| Formula | Space group | System | Theory | Remark | Result |
|---|---|---|---|---|---|
| ordered In0.8Ga0.2 | P-1, No. 2 | In and Ga on each other's sites, charge: 0 | ML-r2SCAN | - | antisite pair formation energy (nearby sites) 0.08 eV |
| rhombohedral MgCN2 (01-12) contacted by cubic NbN (100) | - | - | ML-r²SCAN+rVV10 with HSE06 band edges | this method failed a lab check | n-SBH 1.56 eV |
| junction between β-Al0.75In0.5Ga0.75O3 and β-AlGa0.75In0.25O3, pseudomorphic on β-Ga2O3(−201) | - | - | an ML model of a dielectric-dependent hybrid+SOC | this method failed a lab check | valence-band edge of β-Al0.75In0.5Ga0.75O3 above that of β-AlIn0.25Ga0.75O3 0.36 eV |
| Al | P63/mmc | dilute Ti solute | ML-r²SCAN+rVV10 | - | solution energy referenced to the solute's elemental chemical potential -1.06 eV |
| ML WSSe (S side down)/CoSi2 (111) | - | - | ML-r²SCAN+rVV10 | - | ideal work of separation (unrelaxed) 0.38 J m⁻² |
| K2Ba2GaGe2 | R-3m, No. 166 | (10-11) facet | ML-BEEF-vdW, on RPBE's structures | - | BEEF-vdW hydrogen adsorption energy E_ads -0.24 eV |
| crystalline MoV/amorphous Al2O3 | - | - | ML-r2SCAN | a learned potential made the glass; this method failed a lab check | effective work function 4.14 eV |
| Ni2RhF7 | P2_1/c, No. 14 | - | ML-r2SCAN | - | optical dielectric constant 3.07 |